# Approximate values from a learned model for possibly hypothetical materials

ML-DFT (r2SCAN) run on monoclinic Al4GeO8(001) (space group C2/m), from the bulk band edges finished: ionization energy = 8.48 eV
ML-DFT (r2SCAN) run on orthorhombic YCuO3(111) (space group Pbcm), from the bulk band edges finished: ionization energy = 6.33 eV
ML-DFT (r2SCAN) run on orthorhombic lithium indium disulfide (LiInS2) (space group Pna2_1), (100) surface, from the bulk band edges finished: ionization energy = 6.75 eV
ML-hybrid DFT (HSE06) run on tetragonal AgAuGa2S4(100) (space group I-4), from the bulk band edges finished: ionization energy = 6.44 eV